Crystal & Space group & System & Theory & Median phonon scattering time for heat-carrying modes [ps] \\
\hline
RbLiThSe3 & Cmcm & at 300 K & ML-r2SCAN+rVV10 & 11 \\
CaTh(PO$_{4}$)$_{2}$ & Pc & at 300 K & ML-r2SCAN meta-GGA & 4.1 \\
LuNb$_{3}$(PO$_{4}$)$_{6}$ & R3 & at 300 K & ML-r2SCAN meta-GGA & 1.5 \\
Sn$_{3}$O$_{4}$ & Pbam & at 300 K & ML-r2SCAN meta-GGA & 13 \\
Na$_{4}$TlCuSn$_{2}$S$_{7}$ & P2$_{1}$/m & at 300 K & ML-r2SCAN+rVV10 & 4.0 \\
La$_{2}$HfMg$_{2}$Nb$_{2}$NiO$_{13}$ & C2/c & at 300 K & ML-r2SCAN+U & 9 \\
BaZn(SeO$_{4}$)$_{2}$ & P$\bar{3}$ & at 300 K & ML-r2SCAN meta-GGA & 3.4 \\
CsYZnSe$_{3}$ & Cmcm & at 300 K & ML-r2SCAN+rVV10 & 9 \\
Au1 F4 Y1 & P-1 & 300 K & ML-r2SCAN meta-GGA & 5 \\
Ca$_{2}$AlSiP & P2$_{1}$/m & at 300 K & ML-r2SCAN meta-GGA & 5 \\
PbCr$_{2}$O$_{4}$ & Pmmn & at 300 K & ML-r2SCAN+U & 6 \\
KAlP$_{2}$Se$_{4}$S$_{3}$ & P1 & at 300 K & ML-r2SCAN+rVV10 & 2.5 \\